Machine-learning estimates, not calculations

compound; symmetry; case; method; remark; result
θ-Al2O3; -; nearest-neighbor pair of a nitrogen atom occupying an oxygen site and a Ge_Al substitution; estimated HSE06; shallow levels aren't counted; thermodynamic charge transition level (0/-2) from the valence band 6.1 eV
sinoite (Si2N2O); -; Ge on Si's site next to interstitial K; surrogate HSE06; shallow levels aren't counted; location of ε(+1/-1) above the valence band edge 4.17 eV
2H-AlN; -; Ge occupying one Al site immediately neighbouring the Fe-on-Al substitution; ML-estimated HSE06; shallow levels aren't counted; energy of the 0/-2 transition above the valence band top 5.11 eV
hexagonal La2O3; P-3m1; interstitial Li next to interstitial O; estimated HSE06; shallow levels aren't counted; position of the +1/-1 level above the VBM 1.98 eV
C; Fd-3m; vacancy of C next to interstitial Fe; ML-estimated HSE06; shallow levels aren't counted; +1/0 thermodynamic level (from VBM) 1.6 eV
silicon; -; C_i interstitial next to a silicon interstitial; ML-predicted HSE06; shallow levels aren't counted; thermodynamic charge transition level (+1/0) from the valence band 0.57 eV
wurtzite GaN; -; As on N's site next to Na on Ga's site; ML-HSE06; shallow levels aren't counted; transition level above valence band (+1/0) 0.89 eV
low quartz (SiO2); -; Be_Si-S_O complex; ML-HSE06; shallow levels aren't counted; +2/+1 ionization level above the VBM 1.48 eV
periclase (MgO); -; Be-on-Mg substitution adjacent to the C_i defect; estimated HSE06; shallow levels aren't counted; position of the 0/-1 level above the VBM 4.9 eV
HfO2; Pca21; nearest-neighbor pair of silicon in place of one hafnium atom and oxygen on the hafnium site; surrogate HSE06; shallow levels aren't counted; location of ε(0/-1) above the valence band edge 3.27 eV
zircon, ZrSiO4; -; empty Zr lattice site and the Li-on-Zr substitution on neighbouring sites; ML-predicted HSE06; shallow levels aren't counted; -5/-7 ionization level above the VBM 2.82 eV
4H-SiC; -; Pt on Si's site next to interstitial Be; estimated HSE06; shallow levels aren't counted; E(0/-1) − E_VBM 2.17 eV
monoclinic ZrO2; P21/c; C_O-Se_O pair; ML-HSE06; shallow levels aren't counted; ε(+2/+1) − E_V 2.9 eV
zinc-blende GaAs; F-43m; complex of a Cd atom occupying a Ga site and an As_i interstitial; surrogate HSE06; shallow levels aren't counted; thermodynamic charge transition level (+1/0) from the valence band 0.42 eV
hafnon (HfSiO4); -; W_Si-V_Hf complex; ML-predicted HSE06; shallow levels aren't counted; 0/-2 thermodynamic level (from VBM) 1.54 eV
beta-Si3N4; -; B on Si's site next to a vacancy of Si; ML-estimated HSE06; shallow levels aren't counted; transition level above valence band (+1/0) 0.4 eV